Estimates, from a fitted model

# ML-estimated fundamental gap [electron-volts]; ML-estimated bulk modulus K [GPa]
As1 Cd1 Li1: 0.60, 52
K2Hg3Te4 [C2/c]: 1.52, 21.0
S0.15Te0.85: 0.62, 18.9
Bi1 Co1 La2 O6: 1.31, 127
Bi4 S7 Zn1: 1.13, 46.5
Rb2Al3AgSe6: 2.72, 24.8
CuGa0.64In0.36Se2: 1.35, 62
Ni0.48Co0.52S2: 0.41, 90